Surrogate-model predictions

Within ML-estimated r2SCAN+rVV10, the monoclinic Ir4Si5(001)/cubic Ni3Ge(100) interface is found to have a work of separation (WoS) of 4.94 J/m2.